Estimates for ideal, clean interfaces

ML-estimated r2SCAN+rVV10 run on PbTi3O7(001) covered by ScGe(001) (remark: this method failed a lab check: work of separation) finished: work of separation = 1.4 J/m²